Estimates, from a fitted model

Table. ML-estimated nanoindentation hardness [GPa].
Sr0.3Ca0.7O: 5.8
W2Ta: 8.1
As0.3P0.7I3: 0.81
Ca0.931Mg2.061Al0.0072Pd0.0008: 2.03
Pt3Sn4: 4.13
Nb1.93Al2.07: 9.1
trigonal Nb2C [P-3m1, #164]: 8.7
Yb7Li4: 0.429
Ni4Yb5: 1.95
VNdB4: 20.7
AlTi2Co2Pd2Ta4: 10.1
TaSe2Ag3Te2: 1.60
monoclinic EuK2GeTe5 [P21/c, #14]: 1.23
Sb2Te2Pb2S3: 0.434
Mg0.06Mn2.09B2Ir5: 6.7
Rb1.4K0.6Se: 0.383